# Estimates from a network trained on simulations for possibly hypothetical materials (not simulated directly)

When trigonal CaCd2P2 (0001) covered by cubic SrCl2 (111) is calculated with ML-r2SCAN+rVV10 (remark: this method failed a lab check), the work of separation is 0.3 J/m^2.